# Machine-learning estimates for real and hypothetical materials

Calculations on monolayer arsenene on Pd(110) with ML-r2SCAN+rVV10 yield an energy per unit area to separate the interface into unrelaxed slabs of 2.64 J m-2. Calculations on bilayer InBr3 with ML-r2SCAN+rVV10 (remark: this method failed a lab check) yield a work of adhesion of 0.176 J m-2.